Estimates from a network trained on simulations for real and hypothetical materials (not simulated directly).

ML-r2SCAN and r2SCAN+rVV10 gives NiSb2F12 (space group P-1) a static dielectric constant κ of 4.48. ML-DFT (r2SCAN) predicts that Ga₄O₈Sn (space group P6̄) has a static dielectric constant κ of 10.0. ML-DFT (r2SCAN) predicts that Sm2Zr2O7 (space group Cmc21) has a static dielectric constant κ of 31.3. ML-DFT (r2SCAN) predicts that Ba8(NH2)8ClF7 (space group Pmma) has a static dielectric constant κ of 10.4. ML-r2SCAN+U and HSE06 gives BaO₈PtV₂ (space group C2/m) a static dielectric constant κ of 10.6. ML-r2SCAN+U, with HSE06's ε∞ gives Ge₂H₂₄C₂Se₄NO₁₅ (space group P1̄) a static dielectric constant κ of 5.60. ML-r2SCAN+U and HSE06 gives MnOsMoO6 (space group Pc) a static dielectric constant κ of 31.6. ML-DFT (r2SCAN) gives Pr3HfP2F7 (space group R3m) a static dielectric constant κ of 26.2.